Estimates, from a fitted model

# ML-estimated mean atomic volume [Å³]; ML-estimated highest phonon frequency [cm⁻¹]
Ce2Ga9NiGe2 18.8 270
NaInSiO₄ 12.0 970
Pr4S3O2 21 410
K₃AuCl₆ 29 330
NdCoSe2ClO6 15.5 830
K₂ZnScF₇ 14.5 570
Sr₂SeO₄F₂ 14.5 920
Dy₂InCu₂ 21 190
K₂Ta₂Cl₂O₇ 17.8 920
C₃Rb₆O₃N₁₀ 18.3 2400
BaSnS₃ [Pm3̄m] 24 320
KTeI₃ 43 170
CsRuC₃O₃Cl₃ 23 1800
Rb₂CuI₄ 42 160
MnH6C4S5 15.3 2700
ZnSn₂H₁₂O₆F₆ 10.4 2600
C6I3O2 22 2200
NaVCoO₄ 12.1 870
CuH₄N₈ 10.4 3600
AgSbS₂F₆ 17.2 670
Tm₄NiPd 23 190
HoOs₂Ge₂ 17.4 290
TeAs₂PtN₄O₁₆ 14.7 1300
KLaCdB₃ 18.8 880